Surrogate-model predictions

{"formula": "wurtzite AlN", "sg": "P63mc", "case": "Hf on Al's site next to Re on Al's site", "xc": "estimated HSE06", "remark": "shallow levels aren't counted", "(-2/-1) level relative to the valence band maximum [eV]": 5.51}
{"formula": "4H-SiC", "case": "Cu(i)–Sc(Si) pair", "xc": "ML-predicted HSE06", "complex binding energy (Fermi energy at the valence band edge, positive = bound) [eV]": 0.77}
{"formula": "HfO2", "sg": "Pca2_1", "case": "Be(i)–Fe(Hf) pair", "xc": "surrogate HSE06", "remark": "shallow levels aren't counted", "(+2/+3) level relative to the valence band maximum [eV]": 0.38}
{"formula": "bixbyite In2O3", "sg": "Ia-3", "case": "Li(i)–Mo(In) pair", "xc": "ML-estimated HSE06", "complex binding energy ((Mo(In)-Li(i))^+2 from Mo(In)^+1 + Li(i)^+1, positive = bound) [eV]": -0.32}
{"formula": "ordered Hf0.5Zr0.5O2", "sg": "Pc", "case": "Fe(i)–La(Zr) pair, long-range-ordered alloy", "xc": "estimated HSE06", "complex binding energy (neutral pair from neutral constituents, positive = bound) [eV]": 3.33}
{"formula": "diamond cubic Si", "sg": "Fd-3m", "case": "Na(i)–Cl(i) pair", "xc": "ML-predicted HSE06", "remark": "shallow levels aren't counted", "(+1/+2) level's depth below the conduction band minimum [eV]": 0.44}
{"formula": "Al2O3", "sg": "C2/m", "case": "Fe migration by the interstitial mechanism, θ-phase, charge 0", "xc": "ML-r2SCAN", "migration barrier [eV]": 0.19}
{"formula": "wurtzite GaN", "sg": "P6_3mc", "case": "N(i)–V(Ga) pair", "xc": "ML-estimated HSE06", "complex binding energy ((V(Ga)-N(i))^-2 from V(Ga)^-2 + N(i)^0, positive = bound) [eV]": 3.19}
{"formula": "zinc-blende GaP", "sg": "F-43m", "case": "Co(i)–V(P) pair", "xc": "estimated HSE06", "complex binding energy ((V(P)-Co(i))^+2 from V(P)^+1 + Co(i)^+1, positive = bound) [eV]": 0.48}
{"formula": "C", "sg": "Fd-3m", "case": "Se(C)–As(C) pair", "xc": "ML-HSE06", "complex binding energy (neutral pair from neutral constituents, positive = bound) [eV]": 1.46}
{"formula": "beta-Ga2O3", "sg": "C2/m", "case": "F(i)–F(i) pair", "xc": "ML-predicted HSE06", "complex binding energy ((F(i)-F(i))^-1 from F(i)^-1 + F(i)^0, positive = bound) [eV]": 0.49}
{"formula": "m-ZrO2", "case": "Nb(Zr)–Mg(Zr) pair", "xc": "ML-HSE06", "complex binding energy (neutral pair from neutral constituents, positive = bound) [eV]": 2.46}
{"formula": "2H-WS2", "case": "Li(W)–Cu(W) pair", "xc": "ML-estimated HSE06", "remark": "shallow levels aren't counted", "(-2/-1) level relative to the valence band maximum [eV]": 0.71}
{"formula": "alpha-quartz SiO2", "sg": "P3221", "case": "N on O's site next to interstitial N", "xc": "estimated HSE06", "remark": "shallow levels aren't counted", "(+1/+2) level relative to the valence band maximum [eV]": 0.7}
{"formula": "TaC", "sg": "Fm-3m", "case": "Cr migration by the vacancy mechanism, rock-salt, on C's site, paired with a vacancy of C", "xc": "ML-estimated r2SCAN", "migration barrier [eV]": 4.16}
{"formula": "rutile SnO2", "sg": "P42/mnm", "case": "C on O's site next to Mg on Sn's site", "xc": "ML-predicted HSE06", "complex binding energy ((C(O)-Mg(Sn))^+2 from C(O)^+4 + Mg(Sn)^-2, positive = bound) [eV]": 4.53}
{"formula": "CuAu-I ordered In0.5Ga0.5As", "case": "F(i)–Mg(Ga) pair, long-range-ordered alloy", "xc": "ML-predicted HSE06", "complex binding energy ((Mg(Ga)-F(i))^0 from Mg(Ga)^-1 + F(i)^+1, positive = bound) [eV]": 0.67}
{"formula": "MgO", "sg": "Fm-3m", "case": "Cl on O's site next to Ti on Mg's site", "xc": "surrogate HSE06", "complex binding energy ((Cl(O)-Ti(Mg))^+3 from Cl(O)^+1 + Ti(Mg)^+2, positive = bound) [eV]": -0.92}
{"formula": "rhombohedral LaAlO3", "sg": "R-3c", "case": "V(La)–Ti(La) pair", "xc": "ML-estimated HSE06", "remark": "shallow levels aren't counted", "(-4/-3) level's depth below the conduction band minimum [eV]": 0.3}
{"formula": "tetragonal SnO", "case": "K(Sn)–Cu(Sn) pair", "xc": "surrogate HSE06", "remark": "shallow levels aren't counted", "acceptor ionization energy (-1/0) [eV]": 0.41}
{"formula": "cubic GaAs", "case": "vanadium interstitial next to a substitutional F impurity at the As site", "xc": "surrogate HSE06", "complex binding energy (Fermi energy at the valence band edge, positive = bound) [eV]": -0.46}
{"formula": "rock-salt ZrN", "case": "migration of the Se(N)–V(N) pair", "xc": "ML-estimated r2SCAN", "migration barrier [eV]": 3.74}
{"formula": "h-BN", "sg": "P6_3/mmc", "case": "Zr(B)–Lu(B) pair", "xc": "estimated HSE06", "remark": "shallow levels aren't counted", "(+1/+2) level relative to the valence band maximum [eV]": 0.38}
{"formula": "Ge-I", "case": "C(i)–Te(Ge) pair", "xc": "ML-HSE06", "complex binding energy ((Te(Ge)-C(i))^0 from Te(Ge)^+2 + C(i)^-1 + e⁻, positive = bound) [eV]": 1.21}
{"formula": "zircon-type HfSiO4", "case": "migration of the Te(O)–V(O) pair, neutral", "xc": "ML-estimated r2SCAN", "migration barrier [eV]": 4.33}
{"formula": "molybdenite (MoS2)", "sg": "P6_3/mmc", "case": "P(Mo)–N(S) pair", "xc": "ML-HSE06", "complex binding energy (neutral pair from neutral constituents, positive = bound) [eV]": 0.43}
{"formula": "zincite (ZnO)", "case": "Zn(i)–Fe(Zn) pair", "xc": "ML-HSE06", "complex binding energy ((Fe(Zn)-Zn(i))^+3 from Fe(Zn)^+1 + Zn(i)^+2, positive = bound) [eV]": -0.67}